Machine-learning estimates, not calculations

ML-HSE06 gives one As atom in place of a host O atom next to a single Hf interstitial in polar orthorhombic HfO2 (remark: shallow levels aren't counted) a -1/-2 charge-state transition energy above the VBM of 5.35 eV.

ML-HSE06 gives Cd on C's site next to P on Si's site in 4H-SiC (space group P63mc) a pair binding energy (Cd_C(+1) + P_Si(+1) → Cd_C–P_Si(+2)) of 0.45 eV.